crystal  theory  remark  work of separation [J/m²]
cubic tetrairon nitride (110) deposited on cubic tin telluride (110)  ML-r2SCAN+rVV10  this method failed a lab check  2.16